Predictions of a model fitted to DFT for known or invented materials (not calculations).

crystal  symmetry  method  remark  result
trigonal Ta$_2$C(0001)/tetragonal MnGa(001), fit 2  -  ML-r²SCAN+rVV10  this method failed a lab check  work of separation 4.9 J/m²
ZnNiMgY  F-43m  ML-r²SCAN  -  estimated band gap 0.0 eV
YbFe2Si2  P-3m1  ML-r²SCAN  -  plasma frequency 2.6 eV
TaSn2 on Ga2AsP(001)  -  ML-r²SCAN  -  interface energy 0.9 J/m²
P-3m1 CaMg2N2(10-11) on Cmcm BaZnOS(010), fit 2  -  ML-r²SCAN+rVV10 with HSE06 band edges  -  valence offset (film less substrate) 2.3 eV
AlMgAgS$_3$  C222$_1$  ML-HSE  -  estimated band gap 3.4 eV
P-3m1 Co2AlSi2(01-11) on P-4m2 InGaP2(100) [zincblende (110)]  -  ML-r²SCAN+rVV10 with HSE06 band edges  this method failed a lab check  electron barrier 0.8 eV
MoSr$_3$N$_4$  C2/c  an ML model of an optimally tuned hybrid with spin-orbit coupling  -  estimated band gap 3.4 eV